Crystal & Space group & Theory & Estimated band gap [eV] \\
\hline
Ta$_{3}$Rh$_{2}$Cu intermetallic & P4/mmm, no. 123 & ML-r²SCAN & 0.0 \\
potassium protactinium bromide K$_{3}$PaBr$_{6}$ & P2$_{1}$/c, no. 14 & ML-r2SCAN+rVV10 & 0.8 \\